ML estimates for real and hypothetical materials:

With ML-r2SCAN+rVV10, we obtain for TiN(001) on La-ended La2SiO5(010) (X1 oxyorthosilicate structure) (remark: this method failed a lab check) a W_sep of 1.08 J/m².

With ML-r2SCAN+rVV10, we obtain for the SrMg2As2(10-10) surface (#164) (from the bulk band edges) an E_vac − E_VBM of 3.22 eV.

Calculations on the β-Al1.25In0.5Ga0.25O3/β-Ga1.5Al0.5O3 heterojunction (substrate: β-Al0.75In0.5Ga0.75O3(−201)) with an ML model of a dielectric-dependent hybrid+SOC (remark: this method failed a lab check) yield a conduction band offset ΔEc (positive if lower in the first layer) of -0.41 eV.

Calculations on P-31m Ta2N(0001) on F-43m BN(111)B with ML-r2SCAN+rVV10 with HSE06 band edges (remark: this method failed a lab check) yield a Schottky barrier to the conduction band of 3.42 eV.